Estimated by a model fitted to DFT

Q: What does ML-predicted HSE06 give for a P–Ta defect pair (P_Zr–Ta_Hf) in ordered Hf0.5Zr0.5O2 in Pc, #7 (long-range-ordered alloy) (remark: shallow levels aren't counted)?
A: The transition level above valence band (-4/-6) is 5.5 eV.

Q: What does estimated HSE06 give for a Mg–Cu defect pair (Mg_Si–Cu_i) in alpha-quartz silica in P3_221, #154 (remark: shallow levels aren't counted)?
A: The transition level above valence band (+2/+1) is 0.37 eV.

Q: What does ML-predicted HSE06 give for a Zr–Na defect pair (Zr_Hf–Na_i) in zircon-type hafnium silicate?
A: The binding energy (positive if they attract) (between neutral defects) is 1.39 eV.

Task: estimate the surrogate HSE06 result for a vacancy–F defect pair (V_W–F_i) in 2H-tungsten diselenide in P6_3/mmc, #194.
Answer: binding energy (positive if they attract) (v_W(-1) + F_i(-1) → v_W–F_i(-2)) 0.26 eV

Q: What does surrogate HSE06 give for a F–Ni defect pair (F_O–Ni_Hf) in monoclinic hafnium oxide in P2_1/c, #14?
A: The binding energy (positive if they attract) (F_O(+1) + Ni_Hf(-3) → F_O–Ni_Hf(-2)) is 1.36 eV.

Task: estimate the ML-predicted HSE06 result for Y on W's site next to interstitial Fe in 2H-WS2 in P63/mmc.
Answer: binding energy (positive if they attract) (Y_W(-1) + Fe_i(+1) → Y_W–Fe_i(0)) 1.54 eV

Task: estimate the estimated HSE06 result for a P–C defect pair (P_In–C_i) in indium phosphide (InP) (remark: shallow levels aren't counted).
Answer: transition level above valence band (+1/0) 0.77 eV

Task: estimate the estimated r2SCAN result for migration of the I interstitial in zinc sulfide (ZnS) in F-43m, #216 (zinc-blende, q=+1).
Answer: migration barrier 0.67 eV